crystal  theory  remark  result
SiGe (Ge content 31.25%)/InAlP (In content 6.25%) heterojunction (substrate: AlAs0.125P0.875(001))  ML-HSE06 with spin–orbit coupling  this method failed a lab check  conduction band step from Si0.6875Ge0.3125 to In0.0625Al0.9375P -0.1 eV
CaAl2 on 4H-SiC(0001)  ML-r²SCAN with HSE06 band edges  this method failed a lab check  electron barrier height 1.2 eV